Rough figures, taken from calculations and perturbed at random

monoclinic HfO2 (P21/c), nearest-neighbor pair of substitutional tantalum on the hafnium sublattice and tin in place of one hafnium atom by approximate HSE06 (remark: some electrons of Sn_Hf–Ta_Hf(-2) may be the host's own; some electrons of Sn_Hf–Ta_Hf(-3) may be the host's own) => ε(-2/-3) above the valence band maximum 5.62 eV
bulk 2H-MoS2, O_S-V_Mo pair by approximate HSE06 => (-1/-2) level measured from the valence band maximum 0.76 eV